All results below come from a machine-learned surrogate that estimates what the named method would give; none is a calculation or measurement. Some random noise has been added.

With exchange and correlation described by ML-hybrid DFT (HSE06), the binding energy (positive if they attract) (between neutral defects) for a vacancy of O next to Ti on La's site in hexagonal La2O3 (P-3m1) is -0.2 eV.
With exchange and correlation described by ML-DFT (r2SCAN), the segregation energy per atom (most stable interface position minus a position inside the semiconductor) for Mg substituting for Si at the interface of Si(111) with an overlayer of NbGe₂ (remark: an idealized interface) is about -3.06 eV.
Modelling one Ta atom in an interstitial position trapped by a vacant site bordered by four Al in substitutional positions in germanium with ML-hybrid DFT (HSE06), one finds that the capture energy (drop in energy on adding one neutral interstitial to the neutral cluster) is 2.6 eV.
In the case of an extra Ni atom between lattice sites sitting between the Ti (hcp) film and the Si(110) surface (remark: an idealized interface), the dopant segregation energy (best interface site relative to the semiconductor interior, negative if the interface is preferred) from ML-DFT (r2SCAN) is -2.1 eV.
